{"formula": "Nb6V5Cu6B7", "sg": "#176", "xc": "ML-r²SCAN", "bulk elastic modulus [GPa]": 213}
{"formula": "ScZrIrCu", "sg": "F-43m", "xc": "ML-r²SCAN", "bulk elastic modulus [GPa]": 149}
{"formula": "Cu2Sb in contact with AlN(000-1)", "xc": "ML-r2SCAN with HSE06 band edges", "remark": "this method failed a lab check", "Ec − EF at the interface [eV]": 3.37}
{"formula": "ZrHgHf2P2", "sg": "#194", "case": "(10-12) facet", "xc": "ML-r²SCAN", "workfunction [eV]": 3.77}
{"formula": "SrAuGa", "sg": "P213", "xc": "ML-r2SCAN+rVV10", "predicted energy gap [eV]": 0.00}
{"formula": "Ge6Cu5Si", "sg": "#71", "xc": "ML-r²SCAN", "ΔHf [eV per atom]": 0.15}
{"formula": "Sr2MnMoO6", "sg": "#225", "xc": "ML-HSE", "high-frequency relative permittivity": 4.97}
{"formula": "Fm-3m LiBr(100) on F-43m BeSe(110), fit 2", "xc": "ML-r2SCAN+rVV10 with HSE06 band edges", "VBO (film relative to the substrate) [eV]": -1.46}
{"formula": "MgAl2O4", "sg": "#74", "case": "aluminum self-interstitial, defect formation energy minimized over growth conditions", "xc": "ML-r2SCAN with HSE06 band edges", "remark": "further charges may be stable", "midgap formation energy [eV]": 2.98}
{"formula": "BaAgScS3", "sg": "#11", "case": "Ba_Sc–Sc_Ba double antisite, charge: 0", "xc": "ML-r2SCAN+rVV10", "formation energy of a pair of neighbouring anti-site defects [eV]": 2.77}
{"formula": "hexagonal NbN(10-10) with a GaP(110) overlayer", "xc": "ML-r2SCAN+rVV10", "remark": "this method failed a lab check", "interface separation energy [J m⁻²]": 0.84}
{"formula": "Sc2SiO5", "sg": "#15", "case": "(111) facet, from the bulk band edges", "xc": "ML-r²SCAN", "valence band maximum below the vacuum level [eV]": 7.25}
{"formula": "Al2O3 with a TiZr metal gate, interfacial oxygen 4.5 nm⁻²", "xc": "ML-r²SCAN", "remark": "a learned potential made the glass", "work of separation W_sep without relaxation [J m⁻²]": 2.97}
{"formula": "ML WSi2N4 contacted by Ru(10-10)", "xc": "ML-r2SCAN+rVV10 with HSE06 band edges", "remark": "this method failed a lab check", "Ec − EF at the interface [eV]": 0.64}
{"formula": "Rb2TeVCl6", "sg": "#12", "xc": "ML-r2SCAN+U+rVV10", "electron band mass [m_e]": 3.1}
{"formula": "BaF2", "sg": "#225", "case": "sulfur at the fluorine position", "xc": "ML-HSE", "remark": "further charges may be stable", "(0/-1) level relative to the valence band maximum [eV]": 4.81}